Values estimated by a neural network for known or invented materials (not first-principles results):

With ML-r2SCAN, we obtain for platinum containing dissolved arsenic at 850 kelvin a free energy of segregation to grain boundaries of -0.66 eV. With ML-r2SCAN, we obtain for copper containing dissolved arsenic at 750 kelvin a free energy of segregation to grain boundaries of -0.59 eV. Calculations on Co in hcp Co at 500 K with ML-r2SCAN yield a free energy of segregation to grain boundaries of -0.10 eV. Calculations on W in Ta at 650 K with ML-r2SCAN yield a free energy of segregation to grain boundaries of -0.13 eV. Calculations on platinum containing dissolved tellurium at 500 kelvin with ML-r2SCAN yield a free energy of segregation to grain boundaries of -0.78 eV. Calculations on gold containing dissolved hydrogen at 400 kelvin with ML-r2SCAN yield a free energy of segregation to grain boundaries of -0.15 eV. Calculations on iridium containing dissolved phosphorus at 750 kelvin with ML-r2SCAN yield a free energy of segregation to grain boundaries of -1.76 eV. With ML-r2SCAN, we obtain for palladium containing dissolved boron at 500 kelvin a free energy of segregation to grain boundaries of -0.37 eV. Calculations on copper containing dissolved titanium at 550 kelvin with ML-r2SCAN yield a free energy of segregation to grain boundaries of -0.44 eV. With ML-r2SCAN, we obtain for tantalum containing dissolved fluorine at 700 kelvin a free energy of segregation to grain boundaries of -1.40 eV. Calculations on titanium containing dissolved selenium at 750 kelvin with ML-r2SCAN yield a free energy of segregation to grain boundaries of -0.58 eV. With ML-r2SCAN, we obtain for Be in Al at 400 K a free energy of segregation to grain boundaries of -0.39 eV. Calculations on Tl in Al at 750 K with ML-r2SCAN yield a free energy of segregation to grain boundaries of -0.74 eV. With ML-r2SCAN, we obtain for tungsten containing dissolved iodine at 550 kelvin a free energy of segregation to grain boundaries of -2.37 eV. With ML-r2SCAN, we obtain for In in Ir at 800 K a free energy of segregation to grain boundaries of -0.78 eV. Calculations on ruthenium containing dissolved hafnium at 800 kelvin with ML-r2SCAN yield a free energy of segregation to grain boundaries of -0.45 eV.